Rough figures, taken from calculations and perturbed at random

approximate HSE06 hybrid DFT run on zinc-blende GaAs (F-43m), diffusion of interstitial ruthenium, doubly positive (remark: At the highest saddle the closed shell isn't the lowest electronic state; If the spin changes on the way, to 2 unpaired electrons, the barrier in r2SCAN in the smaller cell could be as low as 1.29 eV; If the spin changes on the way, to 4 unpaired electrons, the barrier in r2SCAN in the smaller cell could be as low as 1.36 eV) finished: migration barrier in all three dimensions = 1.39 eV
approximate r2SCAN meta-GGA run on fcc Al (Fm-3m), Vac_Al-mediated In_Al diffusion finished: migration barrier in all three dimensions = 0.96 eV
approximate r2SCAN meta-GGA run on tetragonal SrTiO₃ (I4/mcm), diffusion of interstitial vanadium, net charge +5 finished: migration barrier in all three dimensions = 1.89 eV
approximate r2SCAN meta-GGA run on corundum Al₂O₃ (R-3c), diffusion of interstitial antimony, singly negative (remark: In r2SCAN a form with the displaced host atom further from the guest, or the host further rearranged, lies up to 0.2 eV below the lowest compact form) finished: migration barrier in all three dimensions = 0.78 eV
approximate r2SCAN meta-GGA run on β-Ga₂O₃ (C2/m), diffusion of interstitial iron, doubly positive, unpaired electrons: 4 finished: ΔEm ([0 1 0] direction) = 0.48 eV
approximate r2SCAN meta-GGA run on zinc-blende InP (F-43m), diffusion of interstitial calcium, doubly positive finished: migration barrier in all three dimensions = 1.72 eV
approximate r2SCAN meta-GGA run on hexagonal BN (P6₃/mmc), diffusion of interstitial hydrogen, singly positive finished: migration barrier in the (0 0 1) plane = 0.31 eV
approximate r2SCAN meta-GGA run on zinc-blende ZnSe (F-43m), diffusion of interstitial fluorine, singly negative finished: migration barrier in all three dimensions = 1.38 eV
approximate HSE06 hybrid DFT run on ordered ferroelectric Hf₀.₅Zr₀.₅O₂ (Pc), diffusion of interstitial cobalt, net charge 0, unpaired electrons: 1 finished: ΔEm ([1 0 0] direction) = 1.77 eV
approximate HSE06 hybrid DFT run on tetragonal SnO (P4/nmm), diffusion of interstitial bromine, singly positive finished: migration barrier in the (0 0 1) plane = 0.91 eV
approximate r2SCAN meta-GGA run on bixbyite Sc₂O₃ (Ia-3), diffusion of interstitial calcium, doubly positive finished: migration barrier in all three dimensions = 2.2 eV
approximate r2SCAN meta-GGA run on bcc Mo (Im-3m), Vac_Mo-mediated Au_Mo diffusion finished: migration barrier in all three dimensions = 1.37 eV
approximate HSE06 hybrid DFT run on bulk 2H-WS₂ (P6₃/mmc), diffusion of interstitial molybdenum, net charge 0 (remark: r2SCAN's barrier changed by -0.24 eV from the smaller supercell to the larger, so it may not be converged in the cell's size; In r2SCAN, at the lowest form or the saddle, the supercell's whole layers have slid past each other by 0.3 Å, which one atom in a real crystal can't cause, so the real barrier may differ) finished: migration barrier in the (0 0 1) plane = 0.25 eV
approximate r2SCAN meta-GGA run on zircon-type ZrSiO₄ (I4₁/amd), diffusion of interstitial copper, singly positive finished: ΔEm ([0 0 1] direction) = 0.16 eV
approximate HSE06 hybrid DFT run on zircon-type HfSiO₄ (I4₁/amd), Vac_O-mediated N_O diffusion, singly positive (remark: In r2SCAN a form with the empty site further from the guest, or the host further rearranged, lies up to 0.4 eV below the lowest compact form) finished: ΔEm ([1 0 0] direction) = 1.58 eV
approximate r2SCAN meta-GGA run on Si (Fd-3m), Co migration by the interstitial mechanism, diamond-cubic, charge +1, unpaired electrons: 2 finished: migration barrier in all three dimensions = 0.66 eV
approximate r2SCAN meta-GGA run on orthorhombic YF₃ (Pnma), diffusion of interstitial gold, singly negative finished: migration barrier in all three dimensions = 0.67 eV
approximate r2SCAN meta-GGA run on Cu2O (Pn-3m), Mo migration by the interstitial mechanism, cuprite, charge +2 (remark: The search reached its limit of time before it had tried every likely hop, so a lower path is likelier than usual) finished: migration barrier in all three dimensions = 1.49 eV
approximate HSE06 hybrid DFT run on zinc-blende ZnS (F-43m), diffusion of interstitial tungsten, net charge 0 (remark: The program warned of excitonic_instability at the lowest form or on the highest hop, so an electronic state may not be the lowest; At the highest saddle the closed shell isn't the lowest electronic state; If the spin changes on the way, to 4 unpaired electrons, the barrier in r2SCAN could be as low as 0.61 eV; If the spin changes on the way, to 4 unpaired electrons, the barrier in HSE06 could be as low as 0.64 eV; If the spin changes on the way, to 2 unpaired electrons, the barrier in r2SCAN in the smaller cell could be as low as 0.98 eV) finished: migration barrier in all three dimensions = 1.53 eV
approximate r2SCAN meta-GGA run on InGaZnO4 (P2/m), Ti migration by the interstitial mechanism, ordered crystalline, charge +4 (remark: In r2SCAN a form with the displaced host atom further from the guest, or the host further rearranged, lies up to 0.9 eV below the lowest compact form) finished: ΔEm ([0 1 0] direction) = 1.12 eV
approximate r2SCAN meta-GGA run on rock-salt MgO (Fm-3m), diffusion of interstitial sulfur, net charge 0 finished: migration barrier in all three dimensions = 1.16 eV
approximate HSE06 hybrid DFT run on orthorhombic Si₂N₂O (Cmc2₁), diffusion of interstitial iron, net charge 0, unpaired electrons: 2 finished: ΔEm ([0 0 1] direction) = 0.61 eV
approximate HSE06 hybrid DFT run on AlN (P63mc), Cl migration by the interstitial mechanism, wurtzite, charge -1 (remark: r2SCAN's barrier changed by +0.32 eV from the smaller supercell to the larger, so it may not be converged in the cell's size) finished: migration barrier in the (0 0 1) plane = 1.2 eV
approximate r2SCAN meta-GGA run on rhombohedral YOF (R-3m), diffusion of interstitial boron, singly negative (remark: At the lowest form the closed shell isn't the lowest electronic state) finished: migration barrier in the (0 0 1) plane = 0.81 eV
approximate r2SCAN meta-GGA run on Y2O3 (Ia-3), H migration by the interstitial mechanism, bixbyite, charge +1 finished: migration barrier in all three dimensions = 1.2 eV